Estimates, from a fitted model

# ML-estimated volume per atom [Å³]; ML-estimated modulus of elasticity [GPa]; ML-estimated Debye temperature [K]
KH5CON2 | 10.11, 23.3, 330
SmP2Au2 | 19.08, 108, 240
PGa₃Pb₂ | 23.6, 46.3, 150
SrMgV₂Li₂O₈ | 12.00, 114, 500
Cd₀.₉₄Zn₀.₀₆O | 12.95, 124, 340
Al₄Li₃F₂O₃ | 10.79, 139, 610
CsZrP₂O₇F | 15.99, 66, 350
Ge₂H₅N₅ | 10.41, 54, 410
CsH2C3ClO3 | 14.96, 16.3, 200
Cs5RbZnC2N2O6 | 21.8, 26.7, 170
Pnma Rb₃TlO₂ | 26.0, 24.7, 150
LiCs₂CrCl₆ | 26.8, 25.1, 190
Cu₃NiTi₂ZnZr | 14.48, 137, 320
KFeC₄N₄ | 16.96, 32.8, 290
Na₆Fe₃P₄Se₁₆ | 25.4, 27.7, 180
Sm₅Si₃O₁₂F | 13.05, 161, 450